Surrogate-model predictions for materials that may not exist (not calculations)

Crystal, Space group, Case, Theory, Remark, Result
hexagonal Mo2OS3, "P-6m2, no. 187", at 300 kelvin, ML-r2SCAN+rVV10, -, lattice thermal conductivity without isotope scattering 94 W m⁻¹ K⁻¹
Ce3Al, Cmcm, -, ML-r²SCAN, -, compression modulus 39 GPa
tetragonal ReK2Br4F2, "I4/mmm, no. 139", -, ML-r2SCAN+rVV10, -, formation energy -1.7 eV/atom
NbPt2/ZnS (001) interface, -, -, ML-r²SCAN, -, energy per unit interface area 1.5 J m⁻²
cubic Au, "Fm-3m, no. 225", As in dilute solid solution, ML-r²SCAN, -, solution enthalpy referenced to the pure solute element 0.9 eV
Ge6Si21Se73 glass, -, -, ML-r2SCAN+rVV10, a learned potential made the glass, ρ 3.6 g/cc
tetragonal Mg3TaRu4 intermetallic, "I4/mmm, no. 139", (314) facet, ML-r²SCAN, -, surface energy 2.1 J m⁻²
amorphous Ge39Ga17Se36Te8, -, -, ML-r2SCAN+D3, a learned potential made the glass, formation energy per atom (ΔE_f) -0.2 eV/atom
tetragonal ordered K0.75Li0.25InS2, "P-4, no. 81", -, ML-r²SCAN, -, compression modulus 26 GPa
monolayer arsenene on CuZn(110), -, -, ML-r2SCAN+rVV10 with HSE06 band edges, this method failed a lab check, electron injection barrier 0.6 eV
monoclinic ordered Rb0.5K0.5OH, "P21, no. 4", -, ML-HSE, -, estimated VBM–CBM gap 5.5 eV
amorphous Zr59Co21Ba20 oxide, -, -, ML-r²SCAN, a learned potential made the glass, ε(0) 19
orthorhombic Cr3Mn3B8 (chromium manganese boride), "Pmm2, no. 25", (001) facet, ML-RPBE, -, H adsorption energy (RPBE) -0.1 eV
orthorhombic ordered Ge0.5Si0.5Se2, "Aea2, no. 41", -, ML-r2SCAN+rVV10, -, compression modulus 21 GPa
tetragonal Th2Fe intermetallic, "I4/mcm, no. 140", (112) facet, ML-r²SCAN, -, surface energy 1.2 J m⁻²
monoclinic Na2VF5 (sodium vanadium fluoride), "P21/c, no. 14", -, ML-HSE, -, estimated VBM–CBM gap 3.7 eV